ML-r2SCAN+rVV10 gives the (101) surface of CaCu2Ba2Te4 in I-4m2 a surface energy of 0.51 J/m².